# Properties predicted by machine learning for materials that may not exist (not simulated directly)

[ML-r²SCAN+rVV10] K2Mg2Tl3Sn2Cl17 (P-1): hole effective mass = 3.3 m_e
[ML-r²SCAN+rVV10] Ac2FNSe (I-4m2, #119): hole effective mass = 1.32 m_e
[ML-r2SCAN] Al2O7Sn2 (P-1, #2): hole effective mass = 5.6 m_e
[ML-r2SCAN] Ba7Mo2O22Si3Sr3 (Pnma, #62): hole effective mass = 9.0 m_e